{"compound": "monoclinic BiVO4(010)/SnO2(100) interface", "method": "ML-r²SCAN+rVV10 with HSE06 band edges", "valence band offset of BiVO4 with respect to SnO2 [eV]": 0.82}
{"compound": "B5BaO10Tb", "space_group": "P21/c, no. 14", "method": "ML-r²SCAN, quasi-harmonic to first order", "direction-averaged linear expansion coefficient αL(300 K) computed with the r2SCAN functional [ppm/K]": 6.8}
{"compound": "1L α-In2Se3 (octahedral In down) on an Ir(100) electrode", "method": "ML-r²SCAN+rVV10", "ideal work of separation (unrelaxed) [J/m²]": 3.50}
{"compound": "glassy Ge13As18Se33S36 (at.%)", "method": "ML-r²SCAN+rVV10", "remark": "a learned potential made the glass", "mass density (ρ) [g cm⁻³]": 3.49}
{"compound": "Ca2AgI5", "space_group": "C2/m", "method": "ML-r²SCAN", "mh [m₀]": 1.74}
{"compound": "glassy Si0.44Al0.27Ta0.16Y0.13O1.37N0.34", "method": "an ML model of a learned potential", "mass density (ρ) [g cm⁻³]": 4.01}
{"compound": "CoGaPt6", "space_group": "P4/mmm, no. 123", "method": "ML-HSE", "estimated bandgap [eV]": 0.00}
{"compound": "Os(0001) on top of LaScO3(100)", "method": "ML-r²SCAN+rVV10", "remark": "this method failed a lab check", "interfacial cleavage energy [J/m²]": 1.70}